Estimates, from a fitted model

For each compound: ML-estimated band-gap energy [electron volts]; ML-estimated bulk modulus [GPa]
Ni$_{0.2}$Fe$_{4.8}$H$_{7}$O$_{4}$N$_{3}$: 2.07, 66
Ag2ZnSiSe4: 2.36, 55
Rb1.8Li0.2Mo3SO13: 2.94, 33.9
Ba$_{2}$Bi$_{1.52}$P$_{0.48}$Se$_{5}$: 1.07, 34.0
CaVPO2: 0.50, 105
CuGa2.7In0.3As2Se2: 1.16, 67
ZrSnTe$_{3}$ [Pnma]: 0.37, 27.0
In$_{2.4}$Cd$_{0.2}$Te$_{4}$Ag$_{0.34}$Cu$_{0.06}$: 0.69, 28.2
NaFe$_{5}$Sn$_{2}$O$_{12}$: 2.08, 173
CeS$_{1.8}$Se$_{0.2}$ [Pa-3]: 1.94, 76
ZrCdTe$_{3}$O$_{9}$: 3.96, 40.4
BaLu$_{4}$Ge$_{3}$S$_{13}$: 2.63, 51
RbS3: 2.41, 13.3
Ba$_{3}$Te$_{4}$: 1.22, 29.6
Sc$_{1.7}$Ga$_{0.3}$Si$_{2}$O$_{7}$: 6.39, 181
Ca0.45Sr2.55InP3: 1.40, 47.6
MgMnSeF: 2.75, 66
BSb$_{0.48}$P$_{0.52}$: 1.73, 144
MnSiS$_{4}$: 2.40, 35.9
PrInS3 [Pnma]: 1.61, 75
Hf$_{0.83}$Si$_{0.5}$Ge$_{0.5}$Te$_{4}$: 0.61, 29.4
Dy$_{2}$HfSe$_{5}$: 0.80, 78
Li$_{2}$ZnPbS$_{4}$: 2.07, 42.2
FeBMo$_{0.2}$S$_{0.8}$O$_{6}$: 2.81, 50
CsAg$_{2}$TeSe$_{6}$: 1.57, 20.9
EuNb2O6: 2.25, 139
In$_{1.03}$Cu$_{0.97}$Se$_{2.01}$: 1.01, 56
Pd(ClO$_{3}$)$_{2}$: 2.38, 15.4
Ag$_{2}$HgGeS$_{4}$: 1.82, 55
LaK$_{3}$Br$_{6}$: 5.19, 14.3
Fe(BrO3)2: 2.59, 27.5
PdSe$_{2}$Cl$_{5.98}$Br$_{0.02}$: 1.87, 11.5